# Learned estimates of DFT results for known or invented materials (not calculations)

With ML-r2SCAN+U+rVV10, we obtain for Ti2Zr3HfI18 in P21/c, monoclinic a heat of formation of -1.1 eV per atom.
With ML-r2SCAN+U, we obtain for the WCrO4 (111) surface in Cmmm, orthorhombic (from the bulk band edges) an E_vac − E_VBM of 5.4 eV.
With ML-r2SCAN+rVV10 with HSE06 band edges, we obtain for a Pb (001)/bismite-type Bi2O3 (−101) stack an Ec − EF at the interface of 1.4 eV.
With ML-r2SCAN+rVV10, we obtain for NiCsPS4 in I4/mcm, tetragonal (remark: without LO-TO splitting) a highest phonon wavenumber at q = 0 (without LO–TO splitting) of 603 cm-1.
With ML-hybrid DFT (HSE06), we obtain for amorphous Sr63Si37 oxynitride with 33% N (remark: a learned potential made the glass) an estimated band gap Eg including band-tail states of 3.1 eV.
Calculations on In2Cu2Ga2TbAl in P-4m2, tetragonal with ML-DFT (r2SCAN) yield a shear elastic modulus of 39 GPa.
With ML-DFT (r2SCAN), we obtain for NbMg3N3F in Pmmm, orthorhombic an estimated bandgap energy of 0.0 eV.
With ML-r2SCAN+rVV10, we obtain for HgMgS2 in P-4m2, tetragonal a mh of 1.0 m_e.
With ML-HSEsol, we obtain for Sn2La2O7 in Fd-3m, cubic a heat of formation of -2.7 eV per atom.
With ML-r2SCAN with HSE06 band edges, we obtain for AuSn/diamond (111) (remark: this method failed a lab check) an Ec − EF at the interface of 4.1 eV.
With ML-G0W0 with spin-orbit coupling, we obtain for Ge2TeSe2S in P21/c an estimated bandgap energy of 2.0 eV.
Calculations on the PbTiO3/BaTiO3 heterojunction on NaNbO3(001) with an ML model of a dielectric-dependent hybrid+SOC (remark: this method failed a lab check) yield a valence band offset of PbTiO3 with respect to BaTiO3 of 0.9 eV.
With ML-r2SCAN+rVV10, we obtain for SnB2As2PbS8 in P-1, triclinic a heat of formation of -0.4 eV per atom.
With ML-DFT (r2SCAN), we obtain for the (100) surface of Y3O4 in C2/m a surface formation energy of 1.1 J/m2.
With ML-DFT (r2SCAN), we obtain for amorphous Al75Mg25 oxynitride with 30% N (remark: a learned potential made the glass) a dielectric constant κ (static) of 9.
Calculations on an Ir (001)/orthorhombic perovskite-type LaGaO3 (120) stack with ML-r2SCAN+rVV10 with HSE06 band edges yield an Ec − EF at the interface of 2.8 eV.